Estimated by a model fitted to DFT

Formula; Functional; Remark; Work of separation [J/m²]
monoclinic MoO₂(010) on a L12 NbIr₃(111) substrate; ML-estimated r2SCAN+rVV10; -; 2.8
tetragonal CoPt(101) on an orthorhombic V₂B₃(010) substrate; ML-estimated r2SCAN+rVV10; -; 4.6
rhombohedral NaLuS₂(101̄4) on a tetragonal ZrO₂(001) substrate; ML-estimated r2SCAN+rVV10; -; 0.8
tetragonal BaNb₄O₆(100) on an orthorhombic ScSi(111) substrate; ML-estimated r2SCAN+rVV10; -; 2.5
R-3c GaF3(01-12) on P2/c InNbO4(010); ML-estimated r2SCAN+rVV10; -; 1.2
tetragonal BaHfN₂(001) on a rock-salt LiF(100) substrate; ML-estimated r2SCAN+rVV10; -; 0.5
hexagonal Hf₅Al₃N(101̄0) on a cubic V₃Ge(110) substrate; ML-estimated r2SCAN+rVV10; -; 4.3
Fm-3m ZrB12(111) on R-3 MnTiO3(0001); ML-estimated r2SCAN+rVV10; this method failed a lab check: work of separation; 1.8
monoclinic Ni₃Sn₄(001) on a rhombohedral Ge₄As₂Te₇(0001) substrate; ML-estimated r2SCAN+rVV10; this method failed a lab check: work of separation; 0.8
cubic Cu₃Au(111) on a cubic NiMnSb(111) substrate; ML-estimated r2SCAN+rVV10; -; 2.8
tetragonal Sr₃Ti₂O₇(001) on a kesterite Cu₂ZnSnS₄(100) substrate; ML-estimated r2SCAN+rVV10; -; 0.3
PbFCl-type NdOCl(001) on a cubic IrP₃(100) substrate; ML-estimated r2SCAN+rVV10; -; 0.3